Estimated by a model fitted to DFT

compound & method & remark & result \\
\hline
P2/c ZnWO4(010) on Pnma Ca2Si(100) & ML-estimated r2SCAN+rVV10 & - & ideal work of separation (W$_{sep}$) 1.13 J m-2 \\
tetragonal Hf$_3$Te$_2$ (001)/tetragonal tetrapalladium sulfide (001) & ML-estimated r2SCAN+rVV10 & - & ideal work of separation (W$_{sep}$) 1.66 J m-2 \\
lead (001) on a TaN-terminated ε-TaN-structured tantalum nitride (0001) substrate & ML-estimated r2SCAN+rVV10 & this method has passed no lab check, and failed one on pairs that react & separation work 1.05 J m-2 \\
CuPd (110) on an Al$_2$SiO$_5$ (001) substrate & ML-estimated r2SCAN+rVV10 & this method failed a lab check: a work of adhesion's change between two substrates & separation work 0.91 J m-2 \\
hexagonal hafnium (10$\bar{1}$0)/orthorhombic Nb$_2$B$_3$ (010) & ML-estimated r2SCAN+rVV10 & - & ideal work of separation (W$_{sep}$) 4.4 J m-2 \\
orthorhombic titanium monosilicide (001)/cubic copper (110) & ML-estimated r2SCAN+rVV10 & - & ideal work of separation (W$_{sep}$) 2.84 J m-2 \\
Pm-3m LaPd3(110) on I-42m Cu2CdGeTe4(001) & ML-estimated r2SCAN+rVV10 & this method failed a lab check: work of separation & ideal work of separation (W$_{sep}$) 1.89 J m-2 \\
P21/c Pd7Se2(001) on Cmcm ScSi(111) & ML-estimated r2SCAN+rVV10 & - & ideal work of separation (W$_{sep}$) 2.83 J m-2 \\
orthorhombic BiCuS$_2$ (001)/monoclinic Sb$_2$AsS$_2$ (20$\bar{1}$) & ML-estimated r2SCAN+rVV10 & - & ideal work of separation (W$_{sep}$) 0.35 J m-2 \\
orthorhombic zinc monoantimonide (100)/cubic beryllium telluride (100) & ML-estimated r2SCAN+rVV10 & - & ideal work of separation (W$_{sep}$) 0.79 J m-2 \\
trigonal magnesium bromide (0001)/cubic lead telluride (111) & ML-estimated r2SCAN+rVV10 & - & ideal work of separation (W$_{sep}$) 0.16 J m-2 \\
orthorhombic scandium monogermanide (001)/titanium disilicide (021) [Cmcm] & ML-estimated r2SCAN+rVV10 & - & ideal work of separation (W$_{sep}$) 2.07 J m-2 \\
hexagonal CoSn (0001)/cubic actinium (111) & ML-estimated r2SCAN+rVV10 & - & ideal work of separation (W$_{sep}$) 3.01 J m-2 \\
Fm-3m LaSe(100) on P-3m1 MgBe2N2(0001) & ML-estimated r2SCAN+rVV10 & this method failed a lab check: work of separation & ideal work of separation (W$_{sep}$) 0.52 J m-2 \\
hexagonal aluminum nitride (10$\bar{1}$0)/orthorhombic barium bromide (001) & ML-estimated r2SCAN+rVV10 & - & ideal work of separation (W$_{sep}$) 0.68 J m-2 \\
orthorhombic Ba$_2$ZnAs$_2$ (110)/tetragonal calcium tungstate (112) & ML-estimated r2SCAN+rVV10 & - & ideal work of separation (W$_{sep}$) 0.58 J m-2 \\